Compound; Method; Valence-band edge of Ar above that of Ba2NF [eV]
cubic Ar(100) deposited on rhombohedral Ba2NF(10-14); ML-r²SCAN+rVV10 with HSE06 band edges; -7.2